Estimated by a model fitted to DFT

Task: estimate the estimated HSE06 result for interstitial Co next to interstitial Co in diamond cubic Si (space group Fd-3m).
Answer: complex binding energy (neutral pair from neutral constituents, positive = bound) 0.52 eV

Q: What does ML-HSE06 give for the Sc_C–N_C pair in β-SiC?
A: The complex binding energy (N_C• + Sc_C•• ⇌ (N_C-Sc_C)•••, positive = bound) is -0.33 eV.

Task: estimate the ML-HSE06 result for Al on Zn's site next to interstitial vanadium (V, which isn't a vacancy) in ZnTe (space group F-43m) (remark: shallow levels aren't counted).
Answer: charge-state transition level (0/+) referenced to the VBM 1.76 eV

Q: What does ML-predicted HSE06 give for K on Zn's site next to Si on Zn's site in wurtzite ZnO (space group P63mc)?
A: The complex binding energy (neutral pair from neutral constituents, positive = bound) is 3.71 eV.

Q: What does ML-predicted HSE06 give for Ca on Ga's site next to La on Ga's site in wurtzite GaN (space group P63mc)?
A: The complex binding energy (Ca_Ga× + La_Ga× ⇌ (Ca_Ga-La_Ga)×, positive = bound) is 0.22 eV.

Task: estimate the ML-predicted HSE06 result for the Te_F–Ag_Ca pair in cubic CaF2 (space group Fm-3m).
Answer: complex binding energy (Ag_Ca× + Te_F••• ⇌ (Ag_Ca-Te_F)•••, positive = bound) 2.32 eV

Task: estimate the ML-estimated HSE06 result for F on S's site next to interstitial N in 2H-MoS2 (space group P63/mmc) (remark: shallow levels aren't counted).
Answer: charge-state transition level (−/0) referenced to the VBM 1.13 eV

Task: estimate the ML-estimated HSE06 result for C on O's site next to C on O's site in rutile GeO2 (space group P42/mnm).
Answer: complex binding energy (C_O•• + C_O•• ⇌ (C_O-C_O)••••, positive = bound) 3.73 eV

Task: estimate the surrogate HSE06 result for the F_As–C_Ga pair in zinc blende GaAs (space group F-43m).
Answer: complex binding energy (neutral pair from neutral constituents, positive = bound) 1.73 eV

Task: estimate the ML-predicted HSE06 result for Nb on Zr's site next to Ti on Zr's site in monoclinic ZrO2 (space group P21/c).
Answer: complex binding energy (Nb_Zr× + Ti_Zr′ ⇌ (Nb_Zr-Ti_Zr)′, positive = bound) 0.07 eV

Q: What does ML-estimated HSE06 give for the P_La–Ca_La pair in hexagonal La2O3 (space group P-3m1) (remark: shallow levels aren't counted)?
A: The charge-state transition level (4−/3−) referenced to the VBM is 4.93 eV.

Q: What does ML-predicted HSE06 give for the V_Hf–P_Hf pair in monoclinic HfO2?
A: The complex binding energy (neutral pair from neutral constituents, positive = bound) is 3.45 eV.